These calculated values have been blurred a little, so none is exact

compound; space group; system; functional; remark; transition level ε(+2/+1) measured from the VBM [eV]
ZrHfO4; Pc, #7; La-for-Hf substitution paired with a Ti-for-Hf substitution, ordered alloy; approximate HSE06; "the host may rearrange around La_Hf–Ti_Hf(+1); the host may rearrange around La_Hf–Ti_Hf(+2)"; 0.32